Estimates, from a fitted model

Columns: ML-estimated total thermal conductivity [W/(m K)]; ML-estimated heat of formation [eV/atom]; ML-estimated Debye temperature [kelvin]; ML-estimated volume per atom [Å³]; ML-estimated shear modulus G [GPa]
Pd₂Ga₄Rb₃Br₁₉, 0.63 -1.15 120 33 5.7
Mg2Si0.24Ge0.76, 3.89 -0.34 500 22 47.2
Ca₄In₃ErO₁₀, 2.18 -2.79 430 13.7 55
Cs₂SiS₃, 0.76 -1.39 150 33 6.9
Sr₀.₁Ca₂.₈₅₈Al₁.₉₄Zn₀.₀₀₃Fe₀.₀₉₉Si₃O₁₂, 6.9 -3.40 810 10.5 107
Fe₄Be₃Ca₈As₁₀, 2.41 -0.87 300 21 36.0
PdMgSe₃, 2.77 -0.67 230 22 21.0
K2EuF4, 1.89 -3.46 280 19.4 18.4